Properties predicted by machine learning for materials that may not exist:

ML-r²SCAN+rVV10 run on InAlTeS₂ (Cmc2₁), at 300 kelvin finished: κph ∥ c = 5.0 W m-1 K-1
ML-r2SCAN meta-GGA run on CuAuAl₂O₄ (C2/m), at 300 kelvin finished: κph ∥ c = 29.9 W m-1 K-1
ML-r2SCAN meta-GGA run on Ba₈SiGeAt₈ (P3), at 300 kelvin finished: κph ∥ c = 0.66 W m-1 K-1
ML-r2SCAN meta-GGA run on Mg5CrSe3S3 (P21/m), at 300 K finished: κph ∥ c = 2.19 W m-1 K-1
ML-r2SCAN meta-GGA run on BaIn₂O₄ (P4₁22), at 300 kelvin finished: κph ∥ c = 3.45 W m-1 K-1
ML-r2SCAN meta-GGA run on YInF₆ (R3̄), at 300 kelvin finished: κph ∥ c = 2.50 W m-1 K-1
ML-r²SCAN+rVV10 run on Ba₃RaCa₂In₃GaP₈ (C2/m), at 300 kelvin finished: κph ∥ c = 1.23 W m-1 K-1
ML-r2SCAN meta-GGA run on Sr3EuCuSi2SeO13 (P21/c), at 300 K finished: κph ∥ c = 1.58 W m-1 K-1
ML-r²SCAN+rVV10 run on Na₂In₂SiS₆ (Cc), at 300 kelvin finished: κph ∥ c = 0.83 W m-1 K-1
ML-r²SCAN+rVV10 run on MgIn2SiSe2S4 (Cm), at 300 K finished: κph ∥ c = 2.53 W m-1 K-1
ML-r2SCAN meta-GGA run on In₂SiS (I4̄2d), at 300 kelvin finished: κph ∥ c = 10.5 W m-1 K-1
ML-r2SCAN meta-GGA run on Y₄O₃(BO₃)₂ (P2₁/c), at 300 kelvin finished: κph ∥ c = 2.54 W m-1 K-1
ML-r2SCAN meta-GGA run on Na₂LiScGa₂O₆ (P6₃mc), at 300 kelvin finished: κph ∥ c = 3.9 W m-1 K-1
ML-r2SCAN meta-GGA run on InO(OH) (indium oxyhydroxide) (Pmn2₁), at 300 kelvin finished: κph ∥ c = 17.8 W m-1 K-1
ML-r2SCAN meta-GGA run on Zn2NBr (Pnma), at 300 K finished: κph ∥ c = 1.21 W m-1 K-1
ML-r²SCAN+rVV10 run on Al₃H₇S (P3m1), at 300 kelvin finished: κph ∥ c = 3.44 W m-1 K-1